Machine-learning estimates, not calculations

* Rb2TeCl6(110) [Fm-3m] covered by Al(111) [Fm-3m]: estimated r2SCAN+rVV10 (remark: this method failed a lab check: work of separation) interface separation energy 0.27 J/m2